crystal  space group  method  energy width ΔE of the hyperbolic window [eV]
Nb2PtS6  C2/m  ML-r²SCAN+rVV10  0.37
Sc-Ag-Ga compound Sc<sub>3</sub>AgGa<sub>5</sub>  P-62m, no. 189  ML-r²SCAN  0.00
Ag-Sn compound AgSn  Pnma, no. 62  ML-r²SCAN  0.00
Ir-Ni-Sn compound IrNi<sub>9</sub>Sn<sub>2</sub>  P4/mmm, no. 123  ML-r²SCAN  0.00
Rh-Pt compound Rh<sub>6</sub>Pt  C2/m, no. 12  ML-r²SCAN  0.00
Hf15Zr5Sc4  P-1  ML-r²SCAN  0.00
Ba2Tb2N5  I4/mcm  ML-r²SCAN  0.33
Ca-Mn-Ag-Rh compound Ca<sub>15</sub>Mn<sub>5</sub>Ag<sub>6</sub>Rh<sub>8</sub>  P-6c2, no. 188  ML-r²SCAN  0.00